crystal, symmetry, system, method, remark, result
Sr3Nb on amorphous ZrO2 with 4.5 O/nm² between them, -, -, ML-r2SCAN meta-GGA, a learned potential made the glass; this method failed a lab check, gate electrode EWF 3.48 eV
CaMg4V3O12, Cc, -, "ML-r²SCAN+U, with HSE06's ε∞", -, total (electronic + ionic) dielectric constant 12.9
ZnLa2O2Te2 (102), P4_2/nmc, -, ML-r²SCAN+rVV10, -, specific surface energy 0.74 J m-2
molybdenum, Im-3m, dilute La solute, ML-r2SCAN meta-GGA, -, enthalpy of solution from the pure element 3.39 eV